Crystal  Symmetry  System  Theory  Remark  Result
tetragonal PdLa₂BaS₅  #140  -  ML-r²SCAN  -  vibrational free energy at 200 K 3.2 meV/atom
triclinic TaMnF₆  #2  -  ML-r2SCAN+U  -  energy difference from the first conduction band to the next with the same spin 0.05 eV
monoclinic Zr₇HfCa₈N₁₆  #5  -  ML-HSE06  -  clamped-ion polarisability 50.0 Å³ per formula unit
HfNiCuIn  F-43m  -  ML-r²SCAN  -  bulk modulus B 151 GPa
Y5Lu3Bi2O15  Pnma  -  ML-r²SCAN  -  vibrational part of the static dielectric constant 15.5
Sc4N2O3  C2/m  -  ML-r²SCAN  -  gravimetric heat capacity at constant volume (298 K) 0.660 kJ/(kg K)
hexagonal Pb₂Sn₂Ga₆Ba₁₂S  #187  -  ML-r2SCAN+rVV10  -  density ρ 5.58 g cm⁻³
monoclinic MoCaN₃  #12  T = 300 K  ML-r²SCAN  -  wave-like tunneling share of κ_L in percent 3.1
cubic GaNiZrSc  #216  -  ML-r²SCAN  -  −ε_1/ε_2 at 633 nm 0.00
monoclinic Pb₂Mo₂Zn₂TiTa₂Hf₂  #6  -  ML-r²SCAN  -  interband imaginary permittivity ε″ at 5 eV 11.4
ScCoPdZn  P4mm  -  ML-r²SCAN  -  interband imaginary permittivity ε″ at 1.25 eV 31.2
SrTmMgCoO6  Pc  -  ML-r²SCAN  4f moments left out  lowest energy among non-FM spin configurations, referenced to FM 1 meV per magnetic atom
orthorhombic Al₂LaGe₂  #62  -  ML-r²SCAN  -  bare Drude plasma energy 3.31 eV
Ga2TeS4  I4/m  at 300 K  ML-r²SCAN  -  thermal-conductivity-weighted median phonon lifetime 27.8 ps
tetragonal Ir₄Co₃  #119  -  ML-r²SCAN  -  magnetization 0.676 T
triclinic BaAsSe₃  #1  -  ML-r2SCAN+rVV10  -  stiffness coefficient c13 17 GPa
orthorhombic AuHg₄FeAl₃Nb₃  #47  -  ML-r²SCAN  -  imaginary relative permittivity (2nk) at 633 nm 20.4
monoclinic Ga₁₁LaSr₂O₂₀  #8  -  ML-r²SCAN  -  estimated direct band gap 3.49 eV
orthorhombic V₂Fe₅  #72  neutral missing Fe atom, at the Fe-rich extreme  ML-r²SCAN  -  change in total magnetization -2.35 μ_B
rhombohedral V₂RhRbO₇  #155  -  ML-r2SCAN+U  -  vibrational free energy at 1000 K -222 meV/atom
Ba3(PO4)2  R-3m  interstitial H, in the growth that favours it most  ML-r2SCAN with HSE06 band edges  further charges may be stable  charge-state 0 formation energy (E_F at the VB maximum) 3.32 eV
orthorhombic Sn₂Ni₄YLa  #25  -  ML-r²SCAN  -  interband imaginary permittivity ε″ at 5 eV 7.89
triclinic Co₁₁Al₃Mg₇GeB₁₄  #1  -  ML-r²SCAN  -  density ρ 5.08 g cm⁻³
BaZn3In  I4mm  -  ML-r²SCAN  -  stiffness coefficient c11 82 GPa
Li2Al2OSe3  C2  -  ML-r2SCAN+rVV10  -  estimated derivative of the band gap with respect to ln V -1.87 eV
tetragonal ZrRb₂Cl₂F₄  #139  -  ML-r2SCAN shifted to the HSE06 gap  -  index of refraction along c at a wavelength of 589 nm 1.60
Y4MnP3  P-1  -  ML-r²SCAN  -  θ_CW 46 K
monoclinic Ga₃Fe₄Po₂W₂  #9  -  ML-r²SCAN  -  widest gap in the phonon density of states 10 cm^-1
monoclinic Ag₃CuGaAl₃F₂₀  #15  T = 300 K  ML-r²SCAN  -  ρc_v 2.79 MJ/(m³ K)
rhombohedral sodium metaborate  #167  -  ML-r²SCAN  -  energy separation between the two highest valence bands 0.031 eV
tetragonal Pd₄Sr₂As₃S  #115  -  ML-r²SCAN  -  reflectance at a wavelength of 650 nm 59.5 %
rhombohedral BiSc₃Cs₂O₇  #148  -  ML-r2SCAN shifted to the HSE06 gap  -  RI at 589 nm 2.04